# Output of a DFT surrogate for possibly hypothetical materials (not calculations)

Im-3m Ta(110) on Pnma Ca2Ge(001) was studied in ML-r2SCAN+rVV10 (remark: this method failed a lab check), where its work of separation equals 2.05 J/m².
Within ML-r²SCAN, La<sub>4</sub>Sc<sub>12</sub>Zn<sub>2</sub>Ga<sub>3</sub>Ag<sub>3</sub> [P4/mmm] is found to have a plasma frequency of 2.13 eV.
B on the O site (B<sub>O</sub>) in Cd<sub>4</sub>OS<sub>3</sub> [Pmn2<sub>1</sub>] (growth conditions giving the lowest defect formation energy) was studied in ML-r2SCAN with HSE06 band edges (remark: further charges may be stable), where its formation energy with Fermi level in mid gap equals 2.86 eV.
Within ML-r²SCAN, Sr<sub>2</sub>HoSbO<sub>6</sub> [Fm-3m] is found to have a bulk modulus of 151 GPa.
Sr vacancy in SrMgTaN3 [Cmcm] was studied in ML-DD-RSH-CAM (remark: further charges may be stable), where its transition level above valence band (0/-1) equals 0.36 eV.
LiAl<sub>3</sub>ON<sub>3</sub>H [C2/m] was studied in ML-TASK, where its estimated band gap equals 5.42 eV.
Ba<sub>3</sub>ScTa<sub>2</sub>O<sub>9</sub> [P-3m1] was studied in ML-r²SCAN, where its estimated band gap equals 0.00 eV.
Within ML-r2SCAN+rVV10, non-crystalline Mg<sub>29</sub>As<sub>6</sub>Se<sub>65</sub> (at.%) (remark: a learned potential made the glass) is found to have a Young's modulus of 30.6 GPa.
YMg<sub>4</sub>Hf<sub>5</sub> [P4/mmm] was studied in ML-r²SCAN, where its bulk modulus equals 67 GPa.
Sr<sub>2</sub>RaTeO<sub>6</sub> [Fm-3m] was studied in ML-HSE06, where its electronic permittivity equals 3.44.
O on the Bi site (O<sub>Bi</sub>) in SrMg<sub>2</sub>Bi<sub>2</sub> [P-3m1] was studied in ML-r2SCAN+rVV10 with HSE06 band edges (remark: further charges may be stable), where its transition level above valence band (0/-1) equals 0.92 eV.
non-crystalline (La<sub>2</sub>O<sub>3</sub>)<sub>0.481</sub>(HfO<sub>2</sub>)<sub>0.519</sub> was studied in ML-r2SCAN+rVV10 (remark: a learned potential made the glass), where its density equals 7.26 g/cm³.
Ca<sub>4</sub>SnTe<sub>5</sub> [R-3m] was studied in ML-r2SCAN+rVV10, where its hole mass equals 0.58 m_e.
Within ML-r2SCAN and r2SCAN+rVV10, C<sub>6</sub>H<sub>16</sub>F<sub>2</sub>N<sub>2</sub>O<sub>3</sub> [P2<sub>1</sub>] is found to have a static permittivity of 3.94.
Within ML-r²SCAN, a (110) slab of La<sub>2</sub>Y<sub>3</sub>Sn<sub>2</sub> [C2/m] is found to have a surface energy of 0.98 J/m².
the AlAs<sub>1−x</sub>Sb<sub>x</sub> (x = 0.875)/InAs interface on a (110) GaSb substrate was studied in ML-HSE06+SOC (remark: this method failed a lab check), where its hole barrier from the first layer into the second equals 0.15 eV.
Within ML-r²SCAN, Sn<sub>2</sub>GeSe<sub>3</sub>O<sub>15</sub> [P1] is found to have a mean electron mass of 0.46 electron masses.
ordered Hf<sub>0.5</sub>Zr<sub>0.5</sub>S<sub>3</sub> [Pm] was studied in ML-r2SCAN+rVV10, where its mean electron mass equals 0.72 electron masses.
Within ML-r2SCAN+U, MgMnGeO4 [Cm] is found to have a mean electron mass of 0.38 electron masses.
Within ML-r2SCAN+U, Nb6Fe4Mo2O25 [P42nm] is found to have a hole mass of 14.6 m_e.
Within ML-r2SCAN with HSE06 band edges, the O vacancy (V<sub>O</sub>) in KNbTeO<sub>6</sub> [Ima2] (growth conditions giving the lowest defect formation energy) (remark: further charges may be stable) is found to have a formation energy with Fermi level in mid gap of 0.99 eV.
The (001) surface of Li3TiV2O6 [P-1] (from the bulk band edges) was studied in ML-HSE06, where its ionization potential equals 2.50 eV.
the Zn<sub>x</sub>Cd<sub>1−x</sub>Se (x = 0.875)/In<sub>x</sub>Al<sub>1−x</sub>As (x = 0.8125) interface on a (110) InP substrate was studied in ML-HSE06+SOC (remark: this method failed a lab check), where its electron barrier from the first layer into the second equals -0.18 eV.
Within ML-r²SCAN, Hf5Ga2N3 [R-3m] is found to have a resistivity at 300 K of 39.4 μΩ cm.
a film of orthorhombic V<sub>3</sub>B<sub>4</sub>(001) on cubic AlSb(110) was studied in ML-r2SCAN+rVV10 with HSE06 band edges (remark: this method failed a lab check), where its electron barrier equals 1.02 eV.
V<sub>2</sub>O<sub>5</sub> [P2<sub>1</sub>2<sub>1</sub>2<sub>1</sub>] was studied in ML-r2SCAN+U, where its hole mass equals 5.1 m_e.
Li<sub>4</sub>MgSi [Pn-3m] was studied in ML-r²SCAN, where its estimated band gap equals 0.00 eV.
BiCuScS4 [Imma] was studied in ML-r²SCAN, where its plasma frequency equals 2.00 eV.
Within ML-r²SCAN, the interface between largely disordered La<sub>3</sub>Mg and a-ZrO<sub>2</sub>, with 2 O/nm² at the interface (remark: a learned potential made the glass; this method failed a lab check) is found to have an effective work function of 3.46 eV.
Within ML-HSE06+SOC, the GaAs<sub>1−x</sub>Sb<sub>x</sub> (x = 0.9375)/Zn<sub>x</sub>Cd<sub>1−x</sub>Se (x = 0.1875) interface on a (001) Al<sub>0.8125</sub>Ga<sub>0.1875</sub>Sb substrate (remark: this method failed a lab check) is found to have a hole barrier from the first layer into the second of 1.36 eV.
The (001) surface of Pd5GeAs [P4/mmm] was studied in ML-RPBE, where its adsorption energy of H by RPBE equals -0.28 eV.
Within ML-r²SCAN, Rh3IrZn [C2/m] is found to have a bulk modulus of 256 GPa.